Estimates, from a fitted model

# ML-estimated energy gap [eV]; ML-estimated thermal conductivity κ [W/(cm K)]
Ga3Te1.83Se1.17 | 1.6 0.064
BaCa2H14Ir | 3.3 0.0200
Na1.88Ba0.12AuBi | 0.53 0.0079
Al0.4In0.6N (No. 186) | 2.3 0.222
Mg0.12Cd0.08In2.4Ag0.4Te4 | 0.75 0.0096
AlNdSe3 | 2.0 0.0090
MnCu2O3 | 1.1 0.0485
InSbS4 (No. 13) | 1.8 0.0160
Pb0.06Ba0.94F2 | 8.2 0.0314
Bi3La4Se10 | 0.47 0.0077
RbHfCuS3 | 1.6 0.0105
NaB3P2Se10 | 2.5 0.0159
ZrCd15In6Te26 | 1.3 0.0109
Ca3Al2V3P5S14 | 1.3 0.0134
NdK0.7Ni0.3Sb | 0.49 0.0196
TbTlO2 (No. 166) | 2.6 0.0181
YErO3 | 5.8 0.0420
Tl0.08K1.92VAgS4 | 1.8 0.0086
RbYBaTe3 | 2.3 0.0110
Rb3Ga3Ge7Te20 | 0.9 0.0061
CuGa0.25In0.75Te2 | 1.1 0.0313
Sn0.78Ca0.22Se | 0.76 0.0090
AgBiPb0.4Cd0.6Se3 | 0.61 0.00362
H10C18S2Br2O2 | 2.0 0.0237